| Compound | Space group | System | Theory | Remark | Result |
|---|---|---|---|---|---|
| a-Sb-As (9 at.% As, balance Sb) | - | - | ML-r²SCAN | a learned potential made the glass | static dielectric constant 35 |
| C18H17BrSe4 | I-4 | - | ML-r2SCAN+rVV10 | - | electron effective mass 4 m₀ |
| amorphous Si87N13 at 2.271 g/cm³ | - | - | ML-r2SCAN+rVV10 | a learned potential made the glass | tensile modulus 119 GPa |
| Hf2Zr2N3 | C2/m | - | ML-r²SCAN | - | unscreened plasma frequency 3.8 eV |
| MgCu3As3S7 | Pnma | - | ML-r2SCANh | - | estimated energy gap 1.7 eV |
| Pd2AuIn | I4/mmm | - | ML-r²SCAN | - | unscreened plasma frequency 6.8 eV |
| Al2Cr3Ga4Ni4 | P-3 | - | ML-r2SCAN+U | - | rigidity modulus 65 GPa |
| Ag3HSe2O8 | P-1 | - | ML-HSE06 | - | estimated energy gap 2.6 eV |
| Al2Te9As6P2 | C2 | temperature: 300 | ML-r2SCAN+rVV10 | - | direction-averaged phonon thermal conductivity of the isotopically pure crystal at 300 K from the Boltzmann transport equation with r2SCAN 1.2 W m-1 K-1 |
| MnOs23Pb8 | Amm2 | (001) slab | ML-r²SCAN | - | adsorption energy of CH3 calculated with the r²SCAN functional 0.8 eV |
| Ge/In0.4375Al0.5Ga0.0625P interface on a (110) Si0.75Ge0.25 substrate | - | - | ML-HSE06+SOC | this method failed a lab check | conduction band lineup (In0.4375Al0.5Ga0.0625P measured from Ge) 0.0 eV |
| Ca2Nb2O7 | C2/m | - | ML-HSE06 | - | electronic dielectric constant 3.2 |
| Nb6MoTa | P4/mmm | - | ML-r²SCAN | - | rigidity modulus 33 GPa |
| Tl2ZrSe3 | P21/m | thallium vacancy, in the growth that favours it most | ML-r2SCAN+rVV10 with HSE06 band edges | further charges may be stable | midgap formation energy -0.3 eV |
| ZrSnO3 | Pnma | Al on Zr's site, in the growth that favours it most | ML-r2SCAN+rVV10 with HSE06 band edges | further charges may be stable | midgap formation energy 0.7 eV |
| Ni-P-Ta-W metallic glass (34 at.% P, 9 at.% Ta and 3 at.% W, balance Ni) | - | - | ML-r²SCAN | a learned potential made the glass | formation energy -0.4 eV per atom |
| BaMgZn4In2 | P42/mcm | - | ML-r²SCAN | - | formation energy from the elements -0.2 eV per atom |
| In0.125Ga0.875Sb/In0.6875Al0.125Ga0.1875P on In0.5625Ga0.4375As(001) | - | - | ML-HSE06+SOC | this method failed a lab check | conduction band lineup (In0.6875Al0.125Ga0.1875P measured from In0.125Ga0.875Sb) -0.3 eV |
| C4H5AgN2 | P21/c | - | ML-HSE06 | - | electronic dielectric constant 3.1 |
| Sr8Ga2Al | C2/m | neutral strontium vacancy, Sr-rich | ML-r²SCAN | - | defect formation energy 0.8 eV |
| amorphous Hf46Co36Zr14La4 oxide | - | - | ML-r2SCAN with HSE06's shift | a learned potential made the glass; this method failed a lab check | estimated Tauc gap 4.3 eV |
| Nb2SbS10 | P21212 | temperature: 300 | ML-r²SCAN | - | direction-averaged phonon thermal conductivity of the isotopically pure crystal at 300 K from the Boltzmann transport equation with r2SCAN 1.3 W m-1 K-1 |
| P21/c La2Si2O7(011) on I4/mmm Ba2ZnN2(101), fit 4 | - | - | ML-r2SCAN+rVV10 with HSE06 band edges | - | valence band lineup (La2Si2O7 measured from Ba2ZnN2) -3.0 eV |
| amorphous magnesium silicon gallium scandium oxide (Mg0.38Si0.31Ga0.22Sc0.09O1.465) | - | - | an ML model of a learned potential | - | density (d) 3.1 g/cm³ |